All values below are estimates from a machine-learned model of what the named method would give, not calculations or measurements. Some random noise has been added.

Density functional theory with ML-estimated r2SCAN puts the segregation energy (dopant energy at the best interface site minus that inside the semiconductor) for a single Al interstitial at the interface of amorphous ZrO1.71N0.19 on SiGe3(001) (remark: an idealized interface; a learned potential made the glass) at -4.5 eV.
Using ML-estimated r2SCAN+rVV10, we find that the work of separation (relaxed, with the impurity staying on whichever surface gives the lower energy) for the Ru(0001)/TaN(11-20) (ε-TaN structure) interface with N at 1/2 monolayer coverage (remark: this method has passed no lab check, and failed one on pairs that react) is 0.9 J/m².
Result for the Co(0001)/Y2SiO5(-111) (X2 oxyorthosilicate structure) interface after the addition of 1.3e15 atoms/cm² of F (remark: this method failed a lab check: a work of adhesion's change between two substrates), ML-estimated r2SCAN+rVV10 level, film-substrate work of separation (including relaxation, with the impurity remaining on the surface where it is more stable): 1.35 J/m².
For the Hf_i defect directly beside a single Na interstitial in Si (Fd-3m), ML-estimated HSE06 gives the binding energy (cost of moving the two defects far apart, all species neutral) as about 0.9 eV.
Entry for the complex formed when interstitial Sc joins a monovacancy with three Ge substituted in its first shell in silicon: ML-estimated HSE06 interstitial detachment energy (cost of moving the added interstitial far from the cluster, all species neutral) = 2.8 eV.
The ML-estimated HSE06 binding energy (energy released when two neutral defects form a neutral pair) for CaF2 (Fm-3m) with Mo on the Ca sublattice sitting right next to a vacancy on the Ca sublattice is 7.46 eV.
If you need the segregation energy for Nb3Sn on Si(110) with Pd at an interstitial site at the interface (remark: an idealized interface), ML-estimated r2SCAN gives -2.0 eV.
The entry for Ge (Fd-3m) containing the Zr interstitial and Sn on a host lattice site as nearest neighbours records the ML-estimated HSE06 pair binding energy (neutral charge states, negative if unbound) as 0.4 eV.
Within the ML-estimated HSE06 approximation, the complex binding energy (sum of the two neutral formation energies minus that of the neutral pair) for the nearest-neighbour configuration of the Ge-on-C substitution and an extra Al atom between lattice sites in C (Fd-3m) takes the value -0.3 eV.
The neutral binding energy (referenced to the two isolated neutral defects, positive if pairing is favoured) for the Y-on-Si substitution with an extra Co atom between lattice sites as its nearest neighbour in Si, according to ML-estimated HSE06, is 2.0 eV.
With the ML-estimated HSE06 functional, the defect-pair binding energy for a defect pair in tetragonal SrTiO3 with W occupying one Ti site next to an extra Ag atom between lattice sites (remark: all defects neutral) works out to 2.1 eV.
ML-estimated HSE06 neutral-pair binding energy (positive when the pair is more stable than its separate neutral parts) for a single Ge atom replacing Mg immediately neighbouring one Cu atom in an interstitial position in MgO (Fm-3m): 1.7 eV.
Note that the ML-estimated HSE06 neutral complex binding energy for the Ru_Al substitutional defect immediately neighbouring Mo on the Al sublattice in α-Al2O3 is 2.2 eV.
For reference, the ML-estimated r2SCAN impurity-modified work of separation for TiN(001) on TiO2-ended SrTiO3(001) (cubic perovskite structure) with 2.6 atoms of N per square nanometre between them (remark: not checked against measurements) is about 0.87 J/m2.
